At the ML-r2SCAN+U level, rhombohedral RuCuF$_{6}$ [R$\bar{3}$] (evaluated at temperature T = 300 K) shows a percentage contribution of four-phonon processes to the scattering of heat-carrying phonons of 10.9.

At the ML-r2SCAN level, orthorhombic Ta$_{3}$Fe$_{6}$CoNi$_{3}$Pt$_{2}$ [Amm2] shows a product of resistivity and electron mean free path along the least favourable axis of 28.7 ×10⁻¹⁶ Ω m².